Machine-learning estimates, not calculations

crystal	method	remark	work of separation per unit area [J/m2]
ScPt₃(111) [Pm3̄m] deposited on TlBr(110) [Pm3̄m]	ML-predicted r²SCAN+rVV10	this method failed a lab check: work of separation	1.13
InBi(001) [P4/nmm] deposited on Ti₂N(110) [P4₂/mnm]	ML-predicted r²SCAN+rVV10	-	2.66